None of the values below was calculated or measured; each is a machine-learned estimate of what the named method would yield. Some random noise has been added.

The ML-predicted HSE06 pairing energy (energy released on pairing) for neutral defects for the (Cd(In)–Ptᵢ) defect complex in bixbyite indium sesquioxide is about 2.8 eV.
Using ML-predicted HSE06, we find that the binding energy of the complex (energy cost of separating the pair) for neutral defects for Ti on Ce's site next to interstitial Cr in ceria (CeO2) (Fm-3m) is 2.6 eV.
Note on the (Agᵢ + Sr_{Zn}) complex in zinc-blende SZn (F-43m, #216): pair binding energy for neutral defects (energy released on pairing) with ML-predicted HSE06 is 0.5 eV.
In the case of a pair made of interstitial Na and interstitial vanadium in cubic ZnS, the binding energy for neutral pair from neutral constituents (positive if bound) from ML-predicted HSE06 is 1.1 eV.
In ML-predicted HSE06, the binding energy (positive means attraction) for neutral defects associated with a pair made of an interstitial fluorine atom and a substitutional hydrogen impurity at the oxygen site (F(i)–H(O)) in cassiterite (SnO2) is 3.1 eV.
As for a vacancy of Al next to interstitial Hf in zinc-blende AlAs (F-43m), the binding energy (positive if they attract) (between neutral defects) with ML-predicted HSE06 comes out at 5.34 eV.
